A fitted model's guesses for possibly hypothetical materials (not simulated directly):

formula	method	remark	electron barrier from the first layer into the second [eV]
strontium germanate/LaAl0.75Y0.25O3 heterojunction, strained to NdGaO3 (001)	an ML model of a dielectric-dependent hybrid+SOC	this method failed a lab check	3.82
YSc0.75In0.25O3/LaScO3 on LaInO3(001)	an ML model of a dielectric-dependent hybrid+SOC	this method failed a lab check	-0.14